crystal	symmetry	case	method	remark	result
Mg3BiSb5	I212121	-	ML-DFT-r2SCAN	-	r2SCAN high-frequency relative permittivity 14.1
CuZn(OH)3Br	P21/m	-	ML-r²SCAN+rVV10	-	compression modulus 43.2 GPa
junction between AlxGa1−xN (x = 0.1875) and ZnO (substrate: GaN(10−10))	-	-	ML-HSE06 + SOC	this method failed a lab check	VBO (Al0.1875Ga0.8125N relative to ZnO) -0.18 eV
CsTlSiTe2S	P21	-	ML-DFT-HSE06	-	estimated bandgap energy 2.37 eV
junction between MgS1−xSex (x = 0.8125) and AlAs1−xSbx (x = 0.6875) (substrate: In0.75Al0.25As(001))	-	-	ML-HSE06 + SOC	this method failed a lab check	CBO (AlAs0.3125Sb0.6875 relative to MgS0.1875Se0.8125) 0.15 eV
W(110) (Pm-3n) on top of tetragonal Zn3P2(001)	-	-	ML-r²SCAN+rVV10 with HSE06 band edges	this method failed a lab check	φ_Bn 0.80 eV
tetragonal Ga2Te5(101) grown on tetragonal CuGaSe2(110)	-	-	ML-r²SCAN+rVV10	this method failed a lab check	work of interfacial separation 0.50 J/m²
Ca3RhSn2	Pnma	-	ML-DFT-r2SCAN	-	plasma frequency 2.26 eV
amorphous TiO2–TeO2–ZrO2 (57 mol% TiO2, 35 mol% TeO2, 8 mol% ZrO2)	-	-	ML-r²SCAN+rVV10	a learned potential made the glass	dens. 4.65 g cm⁻³
K3La2NpS6	C2/m	Mg on La's site	ML-DFT-HSE06	further charges may be stable	transition level ε(0/+) measured from the VBM 0.43 eV
amorphous In2O3–SnO2–Ga2O3 (29.1 mol% In2O3, 58.2 mol% SnO2, 12.8 mol% Ga2O3)	-	-	ML-r²SCAN+rVV10	a learned potential made the glass	dens. 6.53 g cm⁻³
Y6TlTe	Pm-3	-	ML-DFT-r2SCAN	-	estimated bandgap energy 0.00 eV